{"formula": "MoMgO5", "sg": "R-3c, #167", "xc": "ML-r2SCAN shifted to the HSE06 gap", "RI at 589 nm": 1.93}
{"formula": "MoNa3F7", "sg": "Cm, #8", "xc": "ML-r2SCAN+U shifted to the HSE06 gap", "RI at 589 nm": 1.48}
{"formula": "YVO4 (yttrium vanadate)", "sg": "Fddd, #70", "xc": "ML-r2SCAN shifted to the HSE06 gap", "RI at 589 nm": 2.08}
{"formula": "IrAgCaF6", "sg": "P-31c, #163", "xc": "ML-r2SCAN shifted to the HSE06 gap", "RI at 589 nm": 1.64}
{"formula": "Ag2TeCl6", "sg": "R-3", "xc": "ML-r2SCAN+rVV10 shifted to the HSE06 gap", "RI at 589 nm": 2.33}
{"formula": "SrAcNiTaO6", "sg": "F-43m", "xc": "ML-r2SCAN+U shifted to the HSE06 gap", "RI at 589 nm": 2.11}
{"formula": "Re2CoBa4O12", "sg": "R-3m, #166", "xc": "ML-r2SCAN+U shifted to the HSE06 gap", "RI at 589 nm": 2.44}
{"formula": "Y2Mn2O3S2", "sg": "P2/c", "xc": "ML-r2SCAN shifted to the HSE06 gap", "RI at 589 nm": 2.33}
{"formula": "BiP2S4", "sg": "P1", "xc": "ML-r2SCAN+rVV10 shifted to the HSE06 gap", "RI at 589 nm": 3.33}
{"formula": "Ba4In4Ga2FeTe10Se4", "sg": "P-1", "xc": "ML-r2SCAN+rVV10 shifted to the HSE06 gap", "RI at 589 nm": 2.79}
{"formula": "InRbCs2I4", "sg": "P2/m, #10", "xc": "ML-r2SCAN+rVV10 shifted to the HSE06 gap", "RI at 589 nm": 1.93}
{"formula": "PbIn2F2Cl2", "sg": "C2/m", "xc": "ML-r2SCAN+rVV10 shifted to the HSE06 gap", "RI at 589 nm": 2.43}
{"formula": "ThPbNa2S4", "sg": "P2/m, #10", "xc": "ML-r2SCAN+rVV10 shifted to the HSE06 gap", "RI at 589 nm": 2.59}
{"formula": "Rb5YO4", "sg": "Pmmn", "xc": "ML-r2SCAN+rVV10 shifted to the HSE06 gap", "RI at 589 nm": 1.74}
{"formula": "TeWO6", "sg": "P21/c, #14", "xc": "ML-r2SCAN shifted to the HSE06 gap", "RI at 589 nm": 2.28}
{"formula": "AlY3Te6", "sg": "Cmc21, #36", "xc": "ML-r2SCAN+rVV10 shifted to the HSE06 gap", "RI at 589 nm": 3.42}
{"formula": "Ag2TlPoS3I", "sg": "R3m, #160", "xc": "ML-r2SCAN+rVV10 shifted to the HSE06 gap", "RI at 589 nm": 3.51}
{"formula": "HfGeO4 (hafnium germanate)", "sg": "Cmmm, #65", "xc": "ML-r2SCAN+U shifted to the HSE06 gap", "RI at 589 nm": 2.05}
{"formula": "InBrCl2", "sg": "P42/mnm, #136", "xc": "ML-r2SCAN+rVV10 shifted to the HSE06 gap", "RI at 589 nm": 1.95}
{"formula": "Ge2SeO3F2", "sg": "Pnma, #62", "xc": "ML-r2SCAN shifted to the HSE06 gap", "RI at 589 nm": 1.76}
{"formula": "C16H12N2O4NaS", "sg": "P-1, #2", "xc": "ML-r2SCAN+rVV10 shifted to the HSE06 gap", "RI at 589 nm": 1.97}
{"formula": "V2NdCaO6", "sg": "Pc, #7", "xc": "ML-r2SCAN+U shifted to the HSE06 gap", "RI at 589 nm": 2.38}
{"formula": "Ga6Sr2RaO12", "sg": "P-6, #174", "xc": "ML-r2SCAN shifted to the HSE06 gap", "RI at 589 nm": 1.86}
{"formula": "MgSiP2 (magnesium silicon diphosphide)", "sg": "I-42d, #122", "xc": "ML-r2SCAN shifted to the HSE06 gap", "RI at 589 nm": 3.03}
{"formula": "RbI2", "sg": "I4/mmm, #139", "xc": "ML-r2SCAN+rVV10 shifted to the HSE06 gap", "RI at 589 nm": 2.68}
{"formula": "C9H6FNO2", "sg": "P21/c, #14", "xc": "ML-r2SCAN+rVV10 shifted to the HSE06 gap", "RI at 589 nm": 1.93}
{"formula": "FeAs2O4", "sg": "P42/mbc, #135", "xc": "ML-r2SCAN+U shifted to the HSE06 gap", "RI at 589 nm": 2.07}
{"formula": "C8H16HgMnN12Zn8", "sg": "I-4, #82", "xc": "ML-r2SCAN+rVV10 shifted to the HSE06 gap", "RI at 589 nm": 1.88}
{"formula": "ZnCuP2O7", "sg": "P1, #1", "xc": "ML-r2SCAN+U shifted to the HSE06 gap", "RI at 589 nm": 1.74}
{"formula": "InEuI3", "sg": "Cmcm, #63", "xc": "ML-r2SCAN+rVV10 shifted to the HSE06 gap", "RI at 589 nm": 2.21}
{"formula": "CaZn5Si2SeO9", "sg": "P21/c", "xc": "ML-r2SCAN shifted to the HSE06 gap", "RI at 589 nm": 1.86}
{"formula": "YN (yttrium mononitride)", "sg": "Fm-3m, #225", "xc": "ML-r2SCAN shifted to the HSE06 gap", "RI at 589 nm": 3.06}